Estimated by a model fitted to DFT

## hexagonal Nb3Te4(10-10) deposited on face-centered cubic Ag(100)
ML-estimated r2SCAN+rVV10 results
W_sep: 1.31 J/m²

## cubic PtSn2(111) deposited on cubic YP(100)
ML-estimated r2SCAN+rVV10 results
W_sep: 0.97 J/m²

## P4/mmm Ba2Nb5O9(001) on P63/mmc V2AlC(0001)
ML-estimated r2SCAN+rVV10 results
W_sep: 2.34 J/m²

## pyrite-type PdSb2(100) deposited on rock-salt GdSb(100)
ML-estimated r2SCAN+rVV10 results
W_sep: 1.35 J/m²

## orthorhombic Au2O3(010) deposited on spinel MgSc2S4(110)
ML-estimated r2SCAN+rVV10 results
W_sep: 1.63 J/m²

## Fd-3m C(100) on R-3 ZnTiO3(10-14)
ML-estimated r2SCAN+rVV10 results
W_sep: 2.19 J/m²

## cubic Mo3Ga(111) deposited on cubic LaSn3(111)
ML-estimated r2SCAN+rVV10 results
W_sep: 3.01 J/m²

## hexagonal WC(10-10) deposited on monoclinic ZrS3(001)
ML-estimated r2SCAN+rVV10 results
remark: this method failed a lab check: work of separation
W_sep: 0.41 J/m²